Learned estimates of DFT results for materials that may not exist (not simulated directly):

Task: estimate the ML-r2SCAN+rVV10 result for AcAg$_2$Bi$_2$ (P4/nmm).
Answer: rigidity modulus 16 GPa

Task: estimate the ML-r2SCAN+rVV10 with HSE06 band edges result for the NiSi$_2$(111)/SnSe monolayer junction (remark: this method failed a lab check).
Answer: E$_c$ − E$_F$ at the interface 0.8 eV

Task: estimate the ML model of a dielectric-dependent hybrid + spin-orbit coupling result for the β-(Al$_{0.25}$Ga$_{0.75}$)$_2$O$_3$/β-Al$_{0.75}$In$_{0.5}$Ga$_{0.75}$O$_3$ interface, pseudomorphic on β-Al$_{0.25}$In$_{0.25}$Ga$_{1.5}$O$_3$(010) (remark: this method failed a lab check).
Answer: conduction band offset ΔE$_c$ (positive if lower in β-Al$_{0.5}$Ga$_{1.5}$O$_3$) -0.4 eV

Task: estimate the ML-r²SCAN result for amorphous Fe52B29Ni7P12 (remark: a learned potential made the glass).
Answer: ρ 6.8 g/cm^3